Estimates, from a fitted model

compound | ML-estimated static dielectric constant
Ti0.25Zr0.25Hf0.25Sn0.2375Ge0.0125O2 | 26.8
Sm2Mn2O7 | 17.6
VSrNO2 | 18.4
K0.6Rb0.4F | 6.0
LaBiO3 | 36.0
Zn3Sb1.8As0.2 | 24.4
BaPrScO4 [I4/mmm] | 24.1
TbDy2BrO4 | 12.6
NiY2S4 | 16.1
Li4MnB2O7 | 8.4
Tb2SiSn2O9 | 13.9
Cu3MoO6 | 10.1
NiHgAsHO5 | 9.8
YPH4S2O8 | 6.6
CeAs2N2O8 | 7.3
KTa0.52Nb0.48O3 | 569